a-ZrO2-BaO-SiO2-Al2O3 (28.9 mol% BaO, 18.6 mol% SiO2 and 3.1 mol% Al2O3, balance ZrO2)
functional: ML-r2SCAN+rVV10
remark: a learned potential made the glass
density: 4.75 g/cm³

amorphous Zn66Ge20W14 oxide
functional: ML-r2SCAN+rVV10
remark: a learned potential made the glass
density: 5.63 g/cm³

amorphous Hf53Cr29Si18 oxide
functional: ML-r2SCAN+rVV10
remark: a learned potential made the glass
density: 6.52 g/cm³

amorphous Co93B7
functional: ML-r2SCAN meta-GGA
remark: a learned potential made the glass
density: 8.72 g/cm³

amorphous Te56Mo31Si13 oxynitride with 50% N
functional: ML-r2SCAN+rVV10
remark: a learned potential made the glass
density: 5.10 g/cm³

a-SnO2-B2O3-In2O3 (16.2 mol% B2O3 and 8.8 mol% In2O3, balance SnO2)
functional: ML-r2SCAN+rVV10
remark: a learned potential made the glass
density: 5.81 g/cm³

amorphous Co50B26Hf24 alloy
functional: ML-r2SCAN meta-GGA
remark: a learned potential made the glass
density: 10.70 g/cm³

a-Te44As28S20Ge8
functional: ML-r2SCAN+rVV10
remark: a learned potential made the glass
density: 4.75 g/cm³